## cubic RhAuSn2 (space group Fm-3m)
ML-r2SCAN results
wavelength (dip in reflectance): 538 nm

## Mo2VTl (space group P4/mmm)
ML-r2SCAN results
wavelength (dip in reflectance): 498 nm